formula & space group & system & functional & result \\
\hline
HfTi$_{2}$N$_{2}$ & No. 71 & (150) facet & ML-r2SCAN & F adsorption energy (r2SCAN) -2.58 eV \\
La5Sb3Br & P63/mcm & (10-10) surface & ML-r2SCAN & r2SCAN E$_{ad}$(OOH) 1.40 eV \\
CaPtSi$_{2}$ & No. 63 & (111) facet & ML-BEEF-vdW, on RPBE's structures & O adsorption energy (BEEF-vdW) -1.65 eV \\
CaTi(BO$_{3}$)$_{2}$ & No. 148 & (01-12) facet & ML-r2SCAN & H adsorption energy (r2SCAN) 0.53 eV \\